Predictions of a model fitted to DFT for known or invented materials (not calculations):

(001) Co2Ge surface (Cmcm, #63) | ML-RPBE | adsorption energy of H by RPBE -0.5 eV
Ge/Si0.125Ge0.84375Sn0.03125 on Si0.75Ge0.25(001) | ML-HSE06 + spin-orbit coupling (remark: this method failed a lab check) | hole barrier from the first layer into the second 0.1 eV
LaPd2Si2 (I-42d) | ML-r²SCAN, from the Fermi surface | mean plasma frequency 4.8 eV
Ge5Sb3S (P63/mcm) | ML-DFT (r2SCAN) (remark: without LO-TO splitting) | top optical phonon 311 cm-1
Y11Ta5O28 (Pm) | ML-DFT (r2SCAN) | shear modulus 77 GPa
orthorhombic MoO3(100)/hexagonal MoSe2(0001) heterojunction | ML-r²SCAN+rVV10 with HSE06 band edges | valence offset (film less substrate) -2.7 eV
ITZO glass (Zn:In:Sn = 55:35:10) | ML-DFT (r2SCAN) (remark: a learned potential made the glass) | static dielectric constant 15
Bi (R-3m, #166), dilute solid solution of iron | ML-r²SCAN+rVV10 | heat of solution from its element 2.1 eV
Au2ReTa4 (I4/mmm, #139) | ML-DFT (r2SCAN) | predicted band gap 0.0 eV
AlGaSb (Al fraction 0.125)/InGaSb (In fraction 0.3125) on GaSb(001) | ML-HSE06 + spin-orbit coupling (remark: this method failed a lab check) | hole barrier from the first layer into the second -0.2 eV
ZrNi2O4 (Pnma, #62) | ML-B3LYP | electronic permittivity 4.7
Ba2Mo2N5 (C2/m) | ML-r²SCAN+rVV10 | shear modulus 45 GPa